Surrogate-model predictions

compound, theory, work of separation [J/m²]
Fd-3m LaRh2(111) on Fm-3m HfC(100), ML-predicted r²SCAN+rVV10, 2.34